Estimated by a model fitted to DFT

Crystal & Theory & Remark & Result \\
\hline
Pt$_2$Si(112) [I4/mmm]/LiO(10-10) [P6$_3$/mmc] stack & surrogate r²SCAN+rVV10 & this method failed a lab check: work of separation & separation work 0.66 J m⁻² \\
P6322 BaAl2O4(0001) on C2/c CaGa4O7(20-1) & surrogate r²SCAN+rVV10 & - & separation work 1.85 J m⁻² \\
NbPd$_3$(001) [I4/mmm]/HoS(100) [Fm-3m] stack & surrogate r²SCAN+rVV10 & - & separation work 2.86 J m⁻² \\
P-6m2 MoP(10-10) on R-3m Sb(0001) & surrogate r²SCAN+rVV10 & - & separation work 0.73 J m⁻² \\
Pd$_{13}$Te$_3$(100) [Fd-3m]/NiF$_2$(110) [P4$_2$/mnm] stack & surrogate r²SCAN+rVV10 & this method failed a lab check: work of separation & separation work 0.9 J m⁻² \\
LaZn$_5$(10-10) [P6/mmm]/SrTiO$_3$(100) [Pm-3m] stack & surrogate r²SCAN+rVV10 & this method failed a lab check: work of separation & separation work 1.66 J m⁻² \\
Pt(110) [Fm-3m]/Rb$_2$HgO$_2$(101) [I4/mmm] stack & surrogate r²SCAN+rVV10 & this method failed a lab check: work of separation & separation work 1.19 J m⁻² \\
K(110) [Im-3m]/Co$_2$Si(100) [Pnma] stack & surrogate r²SCAN+rVV10 & - & separation work 1.28 J m⁻² \\
Cmce KO(111) on R-3c Ga2O3(01-12) & surrogate r²SCAN+rVV10 & - & separation work 0.57 J m⁻² \\
Pt$_3$Ge$_2$(100) [Pnma]/RbSmO$_2$(10-14) [R-3m] stack & surrogate r²SCAN+rVV10 & this method failed a lab check: work of separation & separation work 1.37 J m⁻² \\
TaB$_2$(0001) [P6/mmm]/CuAu(101) [P4/mmm] stack & surrogate r²SCAN+rVV10 & - & separation work 4.06 J m⁻² \\
InF$_3$(10-14) [R-3c]/NdN(100) [Fm-3m] stack & surrogate r²SCAN+rVV10 & - & separation work 2.34 J m⁻² \\
PtSn(10-10) [P6$_3$/mmc]/ThO$_2$(110) [Fm-3m] stack & surrogate r²SCAN+rVV10 & this method failed a lab check: work of separation & separation work 1.6 J m⁻² \\
Mo$_2$B(211) [I4/mcm]/PtS(101) [P4$_2$/mmc] stack & surrogate r²SCAN+rVV10 & this method failed a lab check: work of separation & separation work 2.86 J m⁻² \\
C(0001) [P6$_3$/mmc]/FeSe$_2$(001) [Pnnm] stack & surrogate r²SCAN+rVV10 & this method failed a lab check: work of separation & separation work 0.35 J m⁻² \\
Ge$_2$ON$_2$(110) [Cmc2$_1$]/CuBSe$_2$(101) [I-42d] stack & surrogate r²SCAN+rVV10 & - & separation work 1.09 J m⁻² \\
ZrNi$_3$(0001) [P6$_3$/mmc]/Ir(100) [Fm-3m] stack & surrogate r²SCAN+rVV10 & - & separation work 5.4 J m⁻² \\
MoO$_2$(101) [P4$_2$/mnm]/C(110) [Fd-3m] stack & surrogate r²SCAN+rVV10 & this method failed a lab check: work of separation & separation work 2.85 J m⁻² \\
Ti$_2$InN(10-10) [P6$_3$/mmc]/TiH$_2$(112) [I4/mmm] stack & surrogate r²SCAN+rVV10 & - & separation work 1.4 J m⁻² \\
CoAl(110)/ZrN(110) stack & surrogate r²SCAN+rVV10 & this method has passed no lab check, and failed one on pairs that react & ideal work of separation (W$_{sep}$) 3.23 J m⁻² \\
HfB$_{12}$(110) [Fm-3m]/CoSi$_2$(110) [Fm-3m] stack & surrogate r²SCAN+rVV10 & - & separation work 4.22 J m⁻² \\
GeTe(110) [Fm-3m]/LaCuOSe(102) [P4/nmm] stack & surrogate r²SCAN+rVV10 & - & separation work 0.61 J m⁻² \\
P4/nmm SnO(001) on Fm-3m CeO2(111) & surrogate r²SCAN+rVV10 & - & separation work 0.33 J m⁻² \\
TiAl$_3$(001) [I4/mmm]/CsAgO(110) [I4/m] stack & surrogate r²SCAN+rVV10 & this method failed a lab check: work of separation & separation work 1.16 J m⁻² \\
TaMoN(001) [P4/nmm]/Ni$_3$Si(110) [Pm-3m] stack & surrogate r²SCAN+rVV10 & - & separation work 2.75 J m⁻² \\
LaH$_2$(110) [Fm-3m]/CuInSe$_2$(110) [I-42d] stack & surrogate r²SCAN+rVV10 & this method failed a lab check: work of separation & separation work 1.97 J m⁻² \\
Fm-3m Pt(110) on P-3m1 PtTe2(0001) & surrogate r²SCAN+rVV10 & - & separation work 2.12 J m⁻² \\
Zr(0001)/Nb$_2$O$_5$(100) stack & surrogate r²SCAN+rVV10 & this method failed a lab check: a work of adhesion's change between two substrates & ideal work of separation (W$_{sep}$) 4.26 J m⁻² \\
NbIr(110) [P4/mmm]/Mg(0001) [P6$_3$/mmc] stack & surrogate r²SCAN+rVV10 & - & separation work 3.08 J m⁻² \\
Pt3Sn(111) on W2C(101) (ζ-Fe2N structure) & surrogate r²SCAN+rVV10 & this method has passed no lab check, and failed one on pairs that react & ideal work of separation (W$_{sep}$) 3.71 J m⁻² \\
Ir$_2$P(111) [Fm-3m]/Cu$_2$HgSiSe$_4$(010) [Pmn2$_1$] stack & surrogate r²SCAN+rVV10 & this method failed a lab check: work of separation & separation work 1.58 J m⁻² \\
Cu$_3$Au(110) [Pm-3m]/MoP(10-11) [P-6m2] stack & surrogate r²SCAN+rVV10 & - & separation work 3.05 J m⁻² \\